- CuAu12Zn3 [#123]: ML-HSE06 predicted band-gap energy 0.00 eV
- Ta2MoPd [#123]: ML-r2SCAN plasma frequency ωp 5.02 eV
- Co24ZnNi7O32(100) slab [#221]: ML-r²SCAN+U E_surf 1.20 J m⁻²
- P63/mcm Ti5Si3(10-10) on P63/m Nb3S4(10-10): ML-r²SCAN+rVV10 (remark: this method failed a lab check) work of interfacial separation 2.77 J m⁻²
- V18Br17IO3 [P21]: ML-r²SCAN+rVV10 effective mass (holes) 23.5 mₑ
- BaPtO3 [#216]: ML-r²SCAN+rVV10 predicted band-gap energy 1.72 eV
- Rb2Y3HgH4F9 [P-1]: ML-r2SCAN effective mass of electrons 1.33 mₑ
- Hf3Al2 [#136]: ML-r2SCAN (remark: without LO-TO splitting) highest Γ-point phonon frequency 405 cm⁻¹
- amorphous Ga76Li24 oxide: an ML model of a learned potential dens. 3.98 g cm⁻³
- K(110) on top of HfO2(001) (tetragonal zirconia type): ML-r²SCAN+rVV10 with HSE06 band edges n-SBH 0.85 eV
- CaHf(AsS4)2 [#12], vanadium at the Hf position: ML-r²SCAN with HSE06 band edges (remark: further charges may be stable) (0/-) acceptor level above the valence band 1.34 eV
- MgCr3(SeO4)6 [#146]: ML-r²SCAN+U effective mass of electrons 14.5 mₑ
- NbC(100) contact to α-In2Se3 monolayer (octahedral In down): ML-r²SCAN+rVV10 with HSE06 band edges (remark: this method failed a lab check) n-SBH -0.53 eV
- amorphous hafnium calcium oxynitride (Hf0.61Ca0.39O0.962N0.432): ML-r²SCAN with HSE06's shift (remark: a learned potential made the glass; this method failed a lab check) predicted Tauc optical gap 3.67 eV
- BaLaBi2S6 [#14], at 300 kelvin: ML-r²SCAN+rVV10 isotope-pure lattice thermal conductivity (LTC) 0.98 W m⁻¹ K⁻¹
- RuO4 [I-42m]: ML-r²SCAN+rVV10 effective mass of electrons 2.64 mₑ